| Compound | Space group | Theory | Remark | Result |
|---|---|---|---|---|
| Au₂IrTe₆ | P-31m | ML-r2SCAN+rVV10 | - | mean imaginary dielectric constant ε₂ due to interband transitions at wavelengths of 800 to 2500 nm 55 |
| Sr₃Y₂Tl₄Se₄O₁₆ | Pmmn | ML-r2SCAN+rVV10 | - | cohesive energy of the solid 4.7 eV atom⁻¹ |
| RhPd5 | Amm2 | ML-r2SCAN | - | largest principal value of ωp 6.0 eV |
| Sr₆Ge₂NH | P2₁/m | ML-r2SCAN | - | valence-band separation Ev1 − Ev2 0.00 eV |
| ErCuO₂ | P6₃/mmc | ML-r2SCAN | 4f levels left out | predicted volume deformation potential of the minimum direct band gap -1.5 eV |
| Ba₃Y₂MoO₉ | Immm | ML-r2SCAN | - | valence-band separation Ev1 − Ev2 0.02 eV |
| barium thioaluminate | Fddd | ML-HSE06 | - | electronic zero-frequency reflectivity R(0) 0.11 |
| Sr₅Ag₂Sn | I4/mcm | ML-r2SCAN | - | lowest-energy plasmon 9 eV |